Surrogate-model predictions

According to estimated r2SCAN+rVV10, cubic Na (110) on a trigonal CaMg2Bi2 (0001) substrate (remark: this method failed a lab check: work of separation) has a work of separation per unit area of 0.5 J m⁻².
At the estimated r2SCAN+rVV10 level, orthorhombic HfSi2 (010) on an orthorhombic PtSi (100) substrate shows a work of separation per unit area of 3.7 J m⁻².
At the estimated r2SCAN+rVV10 level, cubic Ir2P (100) on a tetragonal CuAl2 (101) substrate shows a work of separation per unit area of 5.2 J m⁻².
According to estimated r2SCAN+rVV10, cubic YB12 (100) on a cubic YbHg (110) substrate has a work of separation per unit area of 3 J m⁻².
At the estimated r2SCAN+rVV10 level, Sc (0001) bonded to MoB2 (10−14) (remark: this method has passed no lab check, and failed one on pairs that react) shows an interface separation energy of 4.3 J m⁻².
At the estimated r2SCAN+rVV10 level, cubic ZrRh3 (100) on a tetragonal RuO2 (110) substrate shows a work of separation per unit area of 3.6 J m⁻².
According to estimated r2SCAN+rVV10, orthorhombic Sc2S3 (001) on a cubic AgI (110) substrate has a work of separation per unit area of 0.5 J m⁻².
At the estimated r2SCAN+rVV10 level, monoclinic TaTe2 (20-1) on a rhombohedral AgInO2 (11-20) substrate (remark: this method failed a lab check: work of separation) shows a work of separation per unit area of 0.6 J m⁻².
According to estimated r2SCAN+rVV10, P63/mmc PdTe(0001) on C2/m TaTe2(20-1) has a work of separation per unit area of 1 J m⁻².
According to estimated r2SCAN+rVV10, cubic PaN (100) on a hexagonal YB2 (10-11) substrate has a work of separation per unit area of 1.8 J m⁻².
At the estimated r2SCAN+rVV10 level, hexagonal PdTe (10-10) on a hexagonal MoS2 (0001) substrate (remark: this method failed a lab check: work of separation) shows a work of separation per unit area of 0.3 J m⁻².
At the estimated r2SCAN+rVV10 level, I4/mmm NbGa3(001) on P21/m HfSe3(101) (remark: this method failed a lab check: work of separation) shows a work of separation per unit area of 1.8 J m⁻².
At the estimated r2SCAN+rVV10 level, cubic Fe3Al (100) on a hexagonal Sr (10-11) substrate shows a work of separation per unit area of 1.8 J m⁻².
According to estimated r2SCAN+rVV10, Fd-3m PrMg2(100) on Fm-3m Ir(100) has a work of separation per unit area of 4.4 J m⁻².
According to estimated r2SCAN+rVV10, cubic Ir2P (111) on a cubic FeCo (110) substrate has a work of separation per unit area of 3.7 J m⁻².
At the estimated r2SCAN+rVV10 level, hexagonal V2AlC (0001) on a hexagonal LaSeF (0001) substrate (remark: this method failed a lab check: work of separation) shows a work of separation per unit area of 1.3 J m⁻².